Machine-learning estimates, not calculations

ML-predicted r2SCAN+rVV10 predicts that cubic Pd₃Sn(100) grown on tetragonal ZnSnAs₂(110) (remark: this method failed a lab check: work of separation) has a separation work of 2.5 J/m2.